Estimates, from a fitted model

# ML-estimated bulk modulus [GPa]
MnAl2Ge2O8: 102
Li3Dy2H9: 53
Ni2Mo3O: 293
Fe2PbS3: 44.7
Ag2HfF6: 57
LaMo6O8: 165
K3BeZn2CdF11: 58
SrMg(ZrO3)2: 158
Na2SiCoO5: 64
dithallium triselenide (Tl2Se3): 22.2
Ca2ZnP2: 59
copper(II) tantalate (CuTa2O6): 197
Ho2H2C: 94
AsV3O9: 71
BaFe2As1.9P0.1: 70
CuC: 105
NbAg3F8: 42.3
bismuth(III) nitride (BiN): 76
Sc2Sn2S7: 41.6
V4Cr3Ge14 (P-1, triclinic): 128
H2Pb2O5: 81
Li0.6Mn0.4Bi: 33.4
CrIn4I6: 17.1
Ba3Co19Fe4: 104
La2Os2S7: 87
BaEr2MgO5: 129
Nd2Fe15Tl2: 106
Ba5Mg7: 18.7
Zn3W2O7: 127
Sb10.34Sn1.66Ni4: 84
platinum diboride (PtB2): 274
RbPrSe2O8: 49.8